Estimates, from a fitted model

Each compound, then its ML-estimated electrical resistivity [μΩ cm]
NdGa₄Ge₂Au₀.₅Ni₀.₅: 61
Ag₃K₂: 16.0
DyGe₄Ni₉: 87
Ga₂AlMg (Fm3̄m): 14.7
TaAu₂ (Cmcm): 33.2
Mn₃Ge₂: 234
Zr₄Ru₆Y: 42.0
LiHoGe: 90
Co₉HoSi₄: 113
BaTaSe2.9Te0.1 (P63/mmc): 302
La₀.₂₂Lu₀.₇₈As: 101
ErGe₂Os₃: 212
YbNiB3: 64
YNi₁.₉₉Cu₀.₀₁: 53
Fe₃Ge₀.₇₅Sn₀.₂₅: 74
ScV6Sb6: 206